These calculated values have been blurred a little, so none is exact

Compound, Case, Theory, Remark, Result
rutile SnO2, Al dopant on a Sn site paired with a N dopant on an O site, approximate DFT-HSE06, Al_Sn–N_O(+3) has rearranged away from the named sites; N_O(+4) may not be converged; the host may rearrange around N_O(+4), pair binding energy for Al_Sn (q = -1) + N_O (q = +4) -> (Al_Sn–N_O) (q = +3) (energy released on pairing) 3.49 eV
sapphire (Al2O3), C dopant on an Al site paired with a F dopant on an O site, approximate DFT-HSE06, C_Al–F_O can rearrange into a lower defect, pair binding energy for C_Al (q = -1) + F_O (q = +1) -> (C_Al–F_O) (q = 0) (energy released on pairing) 1.43 eV